At the ML-G0W0 with spin-orbit coupling level, C₁₁H₁₄Cl₂O (R3̄m) shows a predicted band gap of 6.67 eV. At the ML-r²SCAN+U level, BaAg₂NiF₈ (P2₁) shows an electron effective mass of 9.1 electron masses. At the ML-r²SCAN+rVV10 level, P4/mmm BaNb4O6(001) on P63/mmc Al5C3N(0001) (remark: this method failed a lab check) shows a work of separation of 1.41 J/m². At the ML-hybrid DFT (HSE06) level, LiEuScS3 (C2/m) shows a predicted band gap of 0.94 eV. At the ML-r²SCAN+rVV10 level, Rh₈PtAs₃Te₄ (P6̄m2) shows a plasma frequency of 3.67 eV. At the ML-DFT (r2SCAN) level, K₂UW₂O₁₀ (Pnma) shows a shear modulus of 30.5 GPa. According to ML-DFT (r2SCAN), Si₀.₅₁Y₀.₃₇Mg₀.₁₂O₁.₆₉ glass (remark: a learned potential made the glass) has a formation energy of -3.27 eV/atom. At the ML-HSE06 with spin-orbit coupling where it matters, averaged at 300 K, over all directions level, Os9Ru3Se4S20 (P-42m) shows a mean hole mass in HSE06 of 1.05 mₑ. At the ML-r²SCAN+U level, La₃Mg₃AgO₈ (Cm) shows a hole mass of 2.59 m_e. According to ML-DFT (r2SCAN), a film of Ti₃Rh on Al₂O₃ (remark: a learned potential made the glass) has a unrelaxed work of separation of 3.52 J/m². According to ML-r²SCAN with HSE06 band edges, CaSi₂ on top of AlN(0001) (remark: this method failed a lab check) has an electron barrier of 2.01 eV. According to ML-DFT (r2SCAN), Sm₂PbO (P4̄3m) has a bulk modulus of 75 GPa. According to ML-r²SCAN+U, MnZnGaSi₂PO₁₀ (P1̄) has an electron effective mass of 0.49 electron masses. At the ML-DFT (r2SCAN) level, Zr₈AlGaSi₂Pt₄ (P4/mmm) shows a predicted band gap of 0.00 eV. At the ML-DD-RSH-CAM level, an Au-for-Mg substitution (Au_Mg) in dimagnesium silicate (Mg₂SiO₄) (Imma) (remark: further charges may be stable) shows a transition level above valence band (0/-1) of 5.48 eV. According to ML-r²SCAN+rVV10, Ba₂BiAlTe₃Se₂ (P1̄) has a mean linear thermal expansion at 300 K of 16.9 ppm/K.